Neural-network predictions for known or invented materials (not first-principles results).

## Ga₂MgGeO₆ (space group R3̄, #148)
ML-r2SCAN results
mean electron mass: 0.3 electron masses

## Be3GeTe5 (space group P1), (010) surface
an ML model of the study of adsorption in HSE06+D4 (starting from r2SCAN+rVV10's structures) results
adsorption energy of O by HSE06+D4: 0.3 eV

## cubic SrS(100)/cubic La₂O₃(110) heterointerface
ML-r2SCAN+rVV10 with HSE06 band edges results
valence offset (film less substrate): 1.0 eV

## amorphous Se8Si92
ML-r2SCAN+rVV10 results
remark: a learned potential made the glass
density: 3.4 g/cm³

## Zn₃MnVN₄ (space group P31m, #157)
ML-r2SCAN results
bulk modulus: 144 GPa

## ZrGe₃ (space group Pm3̄m, #221)
ML-r2SCAN results
bulk modulus: 102 GPa

## Co₃Be (space group Pnma, #62), neutral Co vacancy (V_Co), at the Co-rich extreme
ML-r2SCAN results
defect formation energy: 1.6 eV

## YZr₈Bi₇Sb₈O₄₈ (space group P1̄, #2)
ML-r2SCAN results
electronic permittivity: 4.8

## Mo₃(OH)I₅ (space group C2/c, #15), neutral O vacancy (V_O), at the O-rich extreme
ML-r2SCAN results
defect formation energy: 4.5 eV

## BaMg₂Ga₂N₄ (space group P4/m, #83), native N interstitial (Nᵢ), in the growth environment that most promotes this defect
ML-r2SCAN with HSE06 band edges results
remark: further charges may be stable
formation energy with Fermi level in mid gap: 3.1 eV

## La₅Ge₂Al₅ (space group C2/m, #12)
ML-r2SCAN results
predicted band gap: 0.0 eV

## P-4m2 InGaSb2(001) [zincblende (100)] on Immm Rb2PtS2(001)
ML-r2SCAN+rVV10 results
remark: this method failed a lab check
work of separation: 0.5 J/m²

## amorphous Nd₂Ba₂O₅/4H-SiC gate stack
ML-r2SCAN with hybrid band edges results
remark: a learned potential made the glass; this method failed a lab check; 4f levels left out
electron barrier: -0.4 eV

## Os(0001) on TeO₂(101)
ML-r2SCAN+rVV10 with HSE06 band edges results
electron barrier: 2.0 eV

## W₃Sb₂O₁₂ (space group R32, #155), (0001) facet
ML-r2SCAN+U+rVV10 results
ionization potential: 7.2 eV

## YbCeGe₂ (space group Pnma, #62)
ML-r2SCAN results
predicted band gap: 0.0 eV

## Ag₁₃Cd₄Cu₁₂ (space group I4̄3m, #217), (310) facet
ML-PBEsol results
surface energy: 1.2 J/m²

## amorphous Al56Zr26Hf18 oxynitride with 57% N
ML-r2SCAN with HSE06's shift results
remark: a learned potential made the glass; this method failed a lab check
predicted Tauc gap: 3.5 eV

## rhombohedral CuInO₂(112̄0) covered by hexagonal Nb₃Te₄(101̄0)
ML-r2SCAN+rVV10 with HSE06 band edges results
remark: this method failed a lab check
electron barrier: 0.3 eV

## Zr₆PdHf₅ (space group Immm, #71)
ML-r2SCAN results
plasma frequency: 3.4 eV

## a-Ge₆₄Si₁₇Se₁₉
ML-r2SCAN with HSE06's shift results
remark: a learned potential made the glass; this method failed a lab check
predicted Tauc gap: 0.7 eV

## Cs₂LiGaAsP (space group Ibam, #72)
ML-HSE06+D3 results
predicted band gap: 1.8 eV

## InAlSb₂ (space group P4̄m2, #115), native Sb interstitial (Sbᵢ)
ML-r2SCAN+rVV10 with HSE06 band edges results
remark: further charges may be stable
transition level above valence band (0/-1): 0.7 eV

## La5W3Cl (space group P63/mcm)
ML-r2SCAN+rVV10 results
plasma frequency: 2.1 eV